These notes report only estimates from a machine-learned model of what the named methods would give, not calculations or measurements. Some random noise has been added.

Evaluating the neutral binding energy (referenced to the two isolated neutral defects, positive if pairing is favoured) for zinc-blende ZnS with Ca occupying one Zn site sitting right next to the N_S substitutional defect with ML-estimated HSE06 gives 1.17 eV.
At the ML-estimated HSE06 level, the neutral-state binding energy for a defect pair in wurtzite BeO with substitutional N on the O site next to interstitial Ru is 6.8 eV.
For the pair stabilization energy (energy saved by combining two neutral defects into a neutral complex) of a single Au interstitial directly beside H at an interstitial site in monoclinic HfO2, ML-estimated HSE06 yields 2.9 eV.
Our ML-estimated HSE06 estimate of the binding energy (separated minus paired, all defects neutral) for substitutional Sb on the O site and substitutional Pd on the Al site on neighbouring sites in rhombohedral LaAlO3 is 1.2 eV.
The entry for LaAlO3 containing the Sb-on-O substitution and Ni at an interstitial site as nearest neighbours (remark: all defects neutral) records the ML-estimated HSE06 defect-pair binding energy as 4.0 eV.
The entry for the N interstitial as a nearest neighbour of an extra Nb atom between lattice sites in bulk 2H-MoS2 (remark: all defects neutral) records the ML-estimated HSE06 pair binding energy as about 2.82 eV.
For one F atom in place of a host O atom and interstitial Au on neighbouring sites in Hf0.5Zr0.5O2 in hafnia's polar orthorhombic form, with Hf and Zr in alternate (001) planes, ML-estimated HSE06 gives the association energy (energy released on pairing, with all species neutral) as about 2.75 eV.
For the association energy (energy released on pairing, with all species neutral) for the 1NN complex of a single Mn interstitial with Mo at a site normally held by Al in zinc-blende AlAs, the ML-estimated HSE06 value is 1.95 eV.
